Estimates, from a fitted model

For each compound: ML-estimated band gap energy [eV]; ML-estimated Debye temperature θ_D [kelvin]; ML-estimated melting temperature [K]; ML-estimated highest optical mode frequency [cm-1]; ML-estimated bulk modulus [GPa]
Ge0.13Sn0.87S, 1.25 222 946 310 33
InP0.03Sb0.97, 0.17 207 799 230 48
Sr2La0.04Eu0.96SbO6, 3.17 407 2215 720 130
Ag0.99Au0.01CrSe2 (silver gold chromium selenide) [R3m, rhombohedral], 0.50 171 1231 270 58
Y2.97Sc0.03O4F, 6.22 480 2479 630 140
KNbMoO6 (potassium niobium molybdenum oxide), 3.30 338 1347 1000 57
Rb2Li4.75K0.25B7O14, 6.53 430 1146 1500 43
Ag0.96Na0.04Br (silver sodium bromide), 2.63 147 682 110 37
SnCd2GeN4, 1.50 409 1519 760 140
Li3Cd2Cl7 (lithium cadmium chloride), 5.47 229 730 320 28
AgC0.7Si0.3ONI0.01, 3.81 185 679 2200 21
CrBr2.1F0.9, 1.87 208 825 470 21
AlKSe2, 3.54 191 1118 410 22
KRhO2 (potassium rhodium oxide), 1.85 444 1586 550 130
Ge2InS, 0.91 242 897 310 47
Y0.97Sc0.03CuOSe [P4/nmm], 2.56 295 1728 520 90